Estimates from a network trained on simulations for materials that may not exist:

ML-DFT (r2SCAN) gives RbSr2Si2AsF18 (space group Pm, #6) a static permittivity of 5.5.

ML-hybrid DFT (HSE06) predicts that Ba3HfZr2B6O18 (space group P21/c, #14) has a static permittivity of 12.

ML-DFT (r2SCAN) gives CsBeB3O6 (space group Pna21, #33) a static permittivity of 5.2.

ML-r2SCAN and HSE06 gives CaHF5 (space group C2/c) a static permittivity of 5.8.